formula & space group & case & theory & remark & result \\
\hline
La3Sc2O10 & C2/m & - & ML-r2SCAN+U & without LO-TO splitting & ω_max(Γ) 953 cm-1 \\
Sr2Pd5Ag5 & Pmmm & (011) face & ML-DFT-LDA & - & vacuum work function 4.1 eV \\
Zn4Sn6P2O3 & I4/mmm & - & ML-r²SCAN & - & bulk elastic modulus 69 GPa \\
Zn4AsTeSeI & I-4 & - & ML-HSE & - & predicted band gap Eg 2.1 eV \\
FeSe4S2Cl2 & P-1 & - & ML-r2SCAN+rVV10 & - & me* 1.4 m0 \\
CsGeSe2 & C2/m & - & ML-r2SCANh & - & low-frequency dielectric constant 8 \\
CuTeO4·5H2O & P-1 & - & ML-r2SCAN+U+rVV10 & - & predicted band gap Eg 2.6 eV \\
Gd2Co2Zn & Immm & (011) face & ML-r²SCAN & - & surface formation energy 1.2 J m-2 \\
PaCo2Zn & P63/mmc & - & ML-r²SCAN & - & plasma frequency 3.0 eV \\
alpha-hafnium tungstate & - & Nb on the Hf site & ML-r2SCAN with HSE06 band edges & further charges may be stable & (+1/0) defect level above the top of the valence band 3.7 eV \\
amorphous Zn43Mg30Hf21In6 oxide & - & - & ML-r2SCAN+rVV10 & a learned potential made the glass & formation energy relative to the pure elements -2.5 eV/atom \\
CaCoSn & P-62m & - & ML-PBEsol + SOC & - & resistivity ρ at 300 K 99 μΩ-cm \\
interface of Si1−xSnx (x = 0.09375) with Si1−xGex (x = 0.6875), (001) orientation, at the in-plane lattice constant of Si0.75Ge0.25 & - & - & ML-HSE06 + SOC & this method failed a lab check & CBO (Si0.3125Ge0.6875 relative to Si0.90625Sn0.09375) 0.3 eV \\
Ta3Al2C(100) (P4132) on an In4Sn3O12(01-1) (P-1) substrate & - & - & ML-r2SCAN+rVV10 & this method failed a lab check & work of separation per unit area 3.3 J m-2 \\
SnNbSe4 & C2/m & (10-1) face & ML-r²SCAN & - & vacuum work function 5.2 eV \\
Ni & Fm-3m & dilute V solute & ML-r²SCAN & - & enthalpy of dissolution of the solute from its elemental form -0.9 eV \\